ML-r2SCAN meta-GGA gives triclinic Ag5LuSr2S4O2 [P-1, #2] an E_CB2 − E_CB1 of 1.2 eV.

ML-r2SCAN meta-GGA predicts that tetragonal GaCr2Si [I4/mcm, #140] has a volumetric mass density of 6.2 g/cc.

ML-r2SCAN meta-GGA predicts that Sr3Cu6SbP2Au7 [P3m1] (remark: probably metallic, and in good metals electrons carry most of the heat) has a minimum lattice thermal conductivity κ_min of 0.52 W/(m·K).

ML-r2SCAN meta-GGA predicts that orthorhombic Zn4NiPdLa2 [Amm2, #38] has a formation energy per atom including spin-orbit coupling of -0.5 eV/atom.

ML-r2SCAN meta-GGA gives trigonal W3C2 [P-3m1, #164] an atomisation energy per atom of 7.7 eV/atom.

ML-r2SCAN+rVV10 predicts that In0.91N0.09 glass (2.439 g/cc) (remark: a learned potential made the glass) has an average bond length of 2.55 Å.

ML-r2SCAN meta-GGA gives triclinic W4V5Cr2 [P-1, #2] a bare intraband plasma frequency ħω_p of 5.1 eV.

ML-r2SCAN meta-GGA gives tetragonal Zn7Mg4CaO12 [P422, #89] a conduction-band polaron binding energy of 97 meV.

ML-r2SCAN with HSE06's shift gives amorphous Sn78W12Sb10 oxide (remark: a learned potential made the glass; this method failed a lab check) a RI at 633 nm of 2.06.

ML-r2SCAN meta-GGA gives hexagonal Ca3La3B5Te15 [P63mc, #186] a widest gap in the phonon density of states of 287 cm^-1.

ML-r2SCAN+rVV10 and r2SCAN predicts that monoclinic KRbSi6As6 [Pm, #6] has a maximum longitudinal piezoelectric strain coefficient of 4 pC/N.

ML-r2SCAN meta-GGA gives rhombohedral RuZn2IrSc4 [R-3m, #166] a Pugh's ratio B/G of 2.2.

ML-r2SCAN meta-GGA gives monoclinic Zn2ZrSr2 [C2/m, #12] a formation energy per atom including spin-orbit coupling of -0.1 eV/atom.

ML-r2SCAN+rVV10 and r2SCAN gives MgInBSe4 [I-4] a maximum longitudinal piezoelectric strain coefficient of 4 pC/N.

ML-r2SCAN meta-GGA gives tetragonal Ga2Ta [I4/mmm, #139] an E_coh (SOC) of 4.5 eV/atom.

ML-r2SCAN meta-GGA gives orthorhombic ZnNi2La2 [Immm, #71] a resistivity–mean free path product along the best axis of 12 ×10⁻¹⁶ Ω m².